All results below come from a machine-learned surrogate that estimates what the named method would give; none is a calculation or measurement. Some random noise has been added.

ML-estimated HSE06 | H at an interstitial site paired with Zr at a site normally held by Ge at nearest-neighbour distance in Ge (Fd-3m) | defect-pair binding energy (all species neutral, positive for attraction) | 1.50 eV
[ML-estimated HSE06] The binding energy for an empty Ge lattice site adjacent to substitutional Co on the Si site in SiGe, ordered as zinc blende (the real alloy is random) (remark: all defects neutral) is 1.92 eV.
With the ML-estimated r2SCAN functional, the relaxed work of separation for Ni(001) on LiF(110) (rock salt structure) with an amount of O equivalent to 1/3 ML trapped beneath the film (remark: not checked against measurements) works out to about 0.5 J/m2.
ML-estimated r2SCAN interfacial work of separation for the Os(0001)/Pd2Si(11-21) (Fe2P structure) interface with 13.2 H atoms per square nanometre (remark: not checked against measurements): about 1.42 J/m2.
In ML-estimated r2SCAN+rVV10, the work of separation associated with the TiAl(101)/olivine-type BeAl2O4(101) boundary decorated with 1.2e15 Si atoms per square centimetre (remark: this method failed a lab check: a work of adhesion's change between two substrates) is 1.08 J/m².
The short answer is that the ML-estimated r2SCAN dopant segregation energy (positive if the dopant prefers the semiconductor interior to every interface site) for interstitial Mn at the Co (hcp)/Ge(110) interface (remark: an idealized interface) is -3.4 eV.
In the ML-estimated HSE06 description of the nearest-neighbour configuration of substitutional Y on the Ge site and O substituting for Ge in SiGe (F-43m), the pair dissociation energy (energy needed to split the neutral pair into isolated neutral defects) is about 3.2 eV.
